Surrogate-model predictions

fluorite-type cobalt disilicide, silicon-vacancy-assisted migration of silicon-site copper by ML-predicted DFT-r2SCAN -> migration barrier 1.66 eV
rutile germanium oxide, Sbᵢ migration, charge state +3 by ML-estimated DFT-HSE06 -> migration barrier 1.81 eV
rock-salt titanium monocarbide, Fᵢ migration by ML-DFT-r2SCAN -> migration barrier 2.74 eV
bixbyite indium sesquioxide, Siᵢ migration, charge state +2 by estimated DFT-r2SCAN -> migration barrier 1.54 eV
HfZrO4 (Pc), Si migration by the interstitial mechanism, ordered ferroelectric, charge 0 by surrogate DFT-r2SCAN -> migration barrier 1.25 eV
diamond-cubic silicon, silicon-vacancy-assisted migration of silicon-site boron, charge state -2 by ML-DFT-HSE06 -> migration barrier 1.74 eV
zinc-blende cadmium telluride, Siᵢ migration, charge state +4 by surrogate DFT-r2SCAN -> migration barrier 1.38 eV
Al2O3 (R-3c), Mn migration by the interstitial mechanism, corundum, charge +2 by estimated DFT-r2SCAN -> migration barrier 3.53 eV
β-gallia, Reᵢ migration, charge state +1 by estimated DFT-HSE06 -> migration barrier 1.56 eV
Y3Al5O12 (Ia-3d), Ge migration by the interstitial mechanism, garnet, charge +4 by ML-DFT-r2SCAN -> migration barrier 1.42 eV
rock-salt magnesia, oxygen-vacancy-assisted migration of oxygen-site chlorine, charge state +3 by ML-estimated DFT-HSE06 -> migration barrier 2.21 eV
hcp cobalt, cobalt-vacancy-assisted migration of cobalt-site hydrogen by surrogate DFT-r2SCAN -> migration barrier 0.59 eV